Surrogate-model predictions for known or invented materials (not simulated directly).

ML-r2SCAN run on CoCrRuO₆ (space group P4₂nm), neutral vacant oxygen site (VO), O-rich conditions finished: E_form = 2.42 eV
ML-r2SCAN with HSE06 band edges run on WN–Ge(001) interface (remark: this method failed a lab check) finished: n-type SBH = 0.48 eV
ML-r2SCAN run on BeAu–6H-SiC(0001) interface finished: interfacial energy = 1.53 J/m²
ML-r2SCAN+rVV10 with HSE06 band edges run on R-3c AlF3(10-11) on Fd-3m Si(110), fit 2 finished: valence band offset of AlF₃ with respect to Si = -6.92 eV
an ML model of the study of a defect (r2SCAN, against HSE06's band edges) run on Ge₃N₄ (space group P6₃/m), aluminum-for-germanium substitution (AlGe) (remark: further charges may be stable) finished: mid-gap defect formation energy in the most favourable chemical-potential limit = 0.66 eV
ML-r2SCAN+rVV10 run on Ge₂₀Te₆₂S₁₈ glass (at.%) (remark: a learned potential made the glass) finished: formation energy = -0.01 eV/atom
ML-r2SCAN+rVV10 with HSE06 band edges run on α-In₂Se₃ monolayer (tetrahedral In down) contacted by Ca₂N (remark: this method failed a lab check) finished: n-type SBH = 0.28 eV
ML-r2SCAN with HSE06 band edges run on ScAgSe₂ (space group C2/m), zirconium-for-scandium substitution (ZrSc) (remark: further charges may be stable) finished: charge-state transition level (+/0) referenced to the VBM = 1.28 eV
ML-r2SCAN run on Si₇GeP₈Os₆ (space group C2) finished: estimated bandgap energy = 0.84 eV
ML-r2SCAN run on Ca3Ni3Ti (space group Pna21) finished: estimated bandgap energy = 0.00 eV
ML-r2SCAN run on Hf₃Be on amorphous HfO₂ (remark: a learned potential made the glass; this method failed a lab check) finished: effective work function (EWF) = 3.50 eV
ML-r2SCAN run on Ni host with H solute at T = 400 K finished: segregation free energy at grain boundaries (ΔF_seg) = -0.32 eV
ML-r2SCAN with HSE06 band edges run on ScSn2 on AlN(0001) (remark: this method failed a lab check) finished: n-type SBH = 2.41 eV
ML-r2SCAN run on Pt₃P(121) surface (space group Pnma) finished: electron work function = 5.36 eV
ML-r2SCAN+rVV10 run on CrSi₂Se₆ (space group R3) finished: ΔE_f = -0.47 eV/atom
ML-HSE06 run on LiCaSbSe3 (space group P1) finished: estimated bandgap energy = 1.58 eV
ML-r2SCAN run on BaSr₂InO₄F(101) surface (space group I4/mcm), from the bulk band edges finished: IP = 5.25 eV
ML-r2SCAN run on Pd5SnTa (space group P4/mmm) finished: bulk modulus B = 177 GPa
ML-r2SCAN+rVV10 run on C9H10P2O4Te (space group P21) finished: valence-band hole effective mass = 4.5 m_0
ML-r2SCAN with HSE06 band edges run on AuCu–InAlP₂(001) interface (remark: this method failed a lab check) finished: n-type SBH = 1.25 eV
ML-r2SCAN run on Ti₆VGa₅ (space group P1̄) finished: resistivity ρ at 300 K = 112 uOhm cm
ML-HSE06 run on Ta₃Nb₆W (space group P2₁/m) finished: estimated bandgap energy = 0.00 eV
ML-HSE06 run on SrBiCuSe3 (space group Cmcm), (130) surface, from the bulk band edges finished: IP = 4.60 eV
ML-r2SCAN run on Ca in Mo at 750 K finished: segregation free energy at grain boundaries (ΔF_seg) = -1.45 eV
ML-r2SCAN run on crystalline Ta₃Zr on amorphous Al₂O₃ (remark: a learned potential made the glass) finished: work of adhesion W_ad for rigid separation = 3.46 J/m²
ML-r2SCAN run on Nb₄Fe₃Zn₆ (space group C2/m) finished: shear modulus = 61 GPa
ML-r2SCAN+rVV10 with HSE06 band edges run on MoS₂ monolayer contacted by W(110) (remark: this method failed a lab check) finished: n-type SBH = 0.79 eV
ML-r2SCAN+U run on GdY₇O₁₂ (space group I2₁2₁2₁) finished: electron band mass = 0.59 m_0
ML-r2SCAN run on Ti11AlSi4Ge4 (space group I422) finished: bulk modulus B = 144 GPa
ML-r2SCAN run on (HfO₂)₀.₆₇(Sc₂O₃)₀.₁₃₆(SiO₂)₀.₁₁₄(TiO₂)₀.₀₈ glass (remark: a learned potential made the glass) finished: formation energy = -3.15 eV/atom
ML-r2SCAN with HSE06 band edges run on Mg₂Sn₂AsP₃ (space group C2), vacant tin site (VSn), at the chemical potential limit most favorable to the defect (remark: further charges may be stable) finished: defect formation energy at mid-gap = 2.15 eV
ML-r2SCAN run on Zr₂Rh₂Ga₃ (space group C2/m) finished: resistivity ρ at 300 K = 41.1 uOhm cm